Estimates for ideal, clean interfaces

compound & functional & remark & result \\
\hline
P4/mcc TaTe4(100) on Pm-3n V3Sb(110) & ML-predicted r2SCAN+rVV10 & - & work of separation (WoS) 3.1 J/m² \\
PtSi(011) (MnP type) covered by Pb(111) & ML-predicted r2SCAN+rVV10 & this method has passed no lab check, and failed one on pairs that react & interfacial cleavage energy 1.3 J/m² \\